Machine-learning estimates, not calculations

1. HgI2(001) [P42/nmc]/Na2HgO2(110) [I4/mmm] junction: ML-r2SCAN+rVV10 interfacial work of separation 0.22 J/m2
2. Im-3m Mo(110) on Fm-3m RbI(100): ML-r2SCAN+rVV10 (remark: this method failed a lab check: work of separation) interfacial work of separation 0.49 J/m2
3. LaGa2(10-12) [P6/mmm]/Th(111) [Fm-3m] junction: ML-r2SCAN+rVV10 interfacial work of separation 2.35 J/m2
4. V3B2(100) [P4/mbm]/YZn(110) [Pm-3m] junction: ML-r2SCAN+rVV10 interfacial work of separation 3.43 J/m2
5. Ni3Si(100) [Pm-3m]/Zr5Te4(110) [I4/m] junction: ML-r2SCAN+rVV10 interfacial work of separation 2.54 J/m2
6. Im-3m Mo(111) on Fd-3m HfMo2(111): ML-r2SCAN+rVV10 interfacial work of separation 5.31 J/m2
7. Na2O(111) [Fm-3m]/TeO2(101) [P41212] junction: ML-r2SCAN+rVV10 interfacial work of separation 0.8 J/m2
8. CaTi2O4(001) [Cmcm]/K2PtCl6(100) [Fm-3m] junction: ML-r2SCAN+rVV10 (remark: this method failed a lab check: work of separation) interfacial work of separation 1.68 J/m2